formula	space group	case	theory	remark	result
cubic hafnium pyrovanadate	Pa3̄, no. 205	Mo_{V}, under the most favorable growth conditions for the defect	ML-r2SCAN with HSE06 band edges	further charges may be stable	formation energy with Fermi level in mid gap -0.99 eV
La₃ScP₄O₁₆	P1̄, no. 2	Br_{O}, under the most favorable growth conditions for the defect	ML-r2SCAN with HSE06 band edges	further charges may be stable	formation energy with Fermi level in mid gap 2.17 eV
Sc₂TeI₄	C2/m, no. 12	Hᵢ	an ML model of the study of a defect (r2SCAN+rVV10, against HSE06's band edges)	further charges may be stable	defect's formation energy in mid-gap, under the growth that favours it 1.59 eV
In₇GaAs₈	F4̄3m, no. 216	Ga_{In}, under the most favorable growth conditions for the defect	ML-r2SCAN+rVV10 with HSE06 band edges	further charges may be stable	formation energy with Fermi level in mid gap -0.04 eV
CuMg2GaS4	I-4	Li on Ga's site, in the growth that favours it most	ML-r2SCAN+rVV10 with HSE06 band edges	further charges may be stable	formation energy with Fermi level in mid gap 0.97 eV
Ca₅P₈	C2/m, no. 12	Hᵢ, under the most favorable growth conditions for the defect	ML-r2SCAN with HSE06 band edges	further charges may be stable	formation energy with Fermi level in mid gap 1.12 eV
AgVO₃·H₂O	Pnma, no. 62	P_{O}, under the most favorable growth conditions for the defect	ML-r2SCAN+rVV10 with HSE06 band edges	further charges may be stable	formation energy with Fermi level in mid gap 6.80 eV
Ba₂Al₆O₁₁	Pnnm, no. 58	V_{O}, under the most favorable growth conditions for the defect	ML-r2SCAN with HSE06 band edges	further charges may be stable	formation energy with Fermi level in mid gap 0.14 eV
Sr2Hf7O16	R-3	Sr on Hf's site, in the growth that favours it most	ML-r2SCAN with HSE06 band edges	further charges may be stable	formation energy with Fermi level in mid gap 0.46 eV
Cu2CdSiTe2Se2	Fmm2	In on Si's site, in the growth that favours it most	ML-r2SCAN+rVV10 with HSE06 band edges	further charges may be stable	formation energy with Fermi level in mid gap 0.40 eV
Zn₃BeO₄	I4̄2m, no. 121	Br_{O}	an ML model of the study of a defect (r2SCAN, against HSE06's band edges)	further charges may be stable	defect's formation energy in mid-gap, under the growth that favours it 0.72 eV
PtSiS₃	C2/m, no. 12	Agᵢ	an ML model of the study of a defect (r2SCAN+rVV10, against HSE06's band edges)	further charges may be stable	defect's formation energy in mid-gap, under the growth that favours it 0.96 eV